crystal & symmetry & functional & remark & highest zone-center phonon [cm-1] \\
\hline
Bi2TiO5 & Cmcm & ML-DFT-r2SCAN & without LO-TO splitting & 762 \\
KLaMn2O6 & C2/m & ML-DFT-HSE06 & without LO-TO splitting & 735 \\
NaSr(CO3)2 & P-1, triclinic & ML-DFT-r2SCAN & without LO-TO splitting & 1509 \\
CsAgInF6 & Imma, orthorhombic & ML-DFT-r2SCAN & without LO-TO splitting & 529 \\
Rb3OsO5 & Cmcm, orthorhombic & ML-DFT-r2SCAN & without LO-TO splitting & 873 \\
Al4Bi4Se3SO8 & P4mm, tetragonal & ML-DFT-r2SCAN & without LO-TO splitting & 746 \\
Mg7Cr4Hg5S18 & P-6, hexagonal & ML-r²SCANh & without LO-TO splitting & 400 \\
Sr2PdO4 & Pbam, orthorhombic & ML-DFT-r2SCAN & without LO-TO splitting & 548 \\
HgAu2SiTeSe3 & Cm, monoclinic & ML-r²SCAN+rVV10 & without LO-TO splitting & 420 \\
Ni2HfPd & Fm-3m, cubic & ML-DFT-r2SCAN & without LO-TO splitting & 211 \\
CaLa2SiO4(OH)4 & I41/a, tetragonal & ML-DFT-r2SCAN & without LO-TO splitting & 3503 \\
Rb3RuF6 & P-1, triclinic & ML-DFT-r2SCAN & without LO-TO splitting & 538 \\
Sr4SiP4 & P42/nmc, tetragonal & ML-DFT-r2SCAN & without LO-TO splitting & 430 \\
Na5AuO3 & Ibam, orthorhombic & ML-DFT-r2SCAN & without LO-TO splitting & 570 \\
scandium arsenide & Fm-3m, cubic & ML-r²SCAN+rVV10 & without LO-TO splitting & 234 \\
AgAuIF & Cc, monoclinic & ML-HSEsol & without LO-TO splitting & 373 \\
CsK2Y2PuSe4S6 & C2/m, monoclinic & ML-r²SCAN+rVV10 & without LO-TO splitting & 383 \\
LiCuHg2Se2I2 & Pbam & ML-DFT-r2SCAN & without LO-TO splitting & 321 \\
BaMg3Ti4O12 & P-6m2, hexagonal & ML-DFT-r2SCAN & without LO-TO splitting & 791 \\
YNbSe4 & Cmc21 & ML-r²SCANh & without LO-TO splitting & 280 \\
W8Se9S16 & P-3, trigonal & ML-r²SCAN+rVV10 & without LO-TO splitting & 479 \\
RhSbSe & P213, cubic & ML-DFT-r2SCAN & without LO-TO splitting & 243 \\
Mn7Fe2Cu5Si16O48 & P1 & ML-r²SCAN+U & without LO-TO splitting & 1153 \\
MgPtMoO6 & I41/amd, tetragonal & ML-r²SCANh & without LO-TO splitting & 871 \\